1. Cu3Se2S in C2/m: ML-r²SCAN magnetic moment 0.000 μB per atom
2. Ti6Ni in R-3m: ML-r²SCAN permittivity at 633 nm (ε1) -1.8
3. ScIr2Si2 in P4/nmm: ML-r²SCAN zero point energy 40.5 meV/atom
4. Ce2TeS2 in P-3m1: ML-HSE06 estimated band gap with spin-orbit coupling 2.31 eV
5. ScP5 in P2_1/m: ML-r²SCAN hole Frohlich coupling 0.170
6. Be6AgGe2 in P-62m: ML-r²SCAN absorption of a small sphere in water (700 to 1350 nm) 5.45 μm²/μm³
7. HfB3 in C2/m: ML-r²SCAN states at Fermi level 0.131 per eV per atom
8. CaScNS in R3m: ML-r²SCAN reflectance below the gap 0.198
9. Ba6Mg6Co2Si3Ge4 in P4mm: ML-r²SCAN volume 26.8 Å³ per atom
10. Sr3BiN(110)/MgNb2O6(100) stack: ML-r²SCAN+rVV10 shortest distance across 2.10 Å
11. NiZnPt2 in R-3m: ML-r²SCAN formation energy with spin-orbit coupling -0.30 eV/atom
12. Ba4AgAs3O12 in Im-3m: ML-r²SCAN vibrational free energy (600 K) -92 meV/atom